Machine-learning estimates, not calculations

Task: estimate the estimated r2SCAN+rVV10 result for LaGa2(10-12) grown on ThGe(100).
Answer: ideal work of separation 1.74 J m-2

Q: What does estimated r2SCAN+rVV10 give for Hf2Ge(101) grown on K(100)?
A: The ideal work of separation is 0.68 J m-2.

Q: What does estimated r2SCAN+rVV10 give for Pt3Si(10-1) grown on KMgH3(110) (remark: this method failed a lab check: work of separation)?
A: The ideal work of separation is 1.48 J m-2.

Task: estimate the estimated r2SCAN+rVV10 result for P4/mmm FePt(101) on Pnma NiSi(011).
Answer: ideal work of separation 3.13 J m-2